Output of a DFT surrogate for known or invented materials

Formula, Space group, Method, Remark, Result
NiAl(110) on TiO2(100) (rutile structure), -, ML-r2SCAN+rVV10, this method failed a lab check, W_sep 0.8 J/m^2
Sr3IrCu, Pmmn, ML-r2SCAN meta-GGA, -, shear modulus G 15 GPa
TaSi on amorphous ZrO2, -, ML-r2SCAN meta-GGA, a learned potential made the glass, work per unit area to separate the interface without relaxation 2.0 J/m^2
Bi12Sc11InTe48, C2, ML-HSEsol, -, estimated band gap Eg 0.8 eV
Rb2PuCl4F2, C2/m, ML-r2SCAN+U, -, formation enthalpy -2.7 eV/atom
(11-20) Hf2Ga surface, R3m, "ML-BEEF-vdW, on RPBE's structures", -, H adsorption energy (BEEF-vdW) -1.1 eV
Ta2NbVFe8Mo4, R-3m, ML-r2SCAN meta-GGA, -, plasma energy 2.4 eV
Si0.76P0.12B0.06La0.06O2 glass, -, ML-r2SCAN+rVV10, a learned potential made the glass, formation energy per atom (E_form) -2.9 eV/atom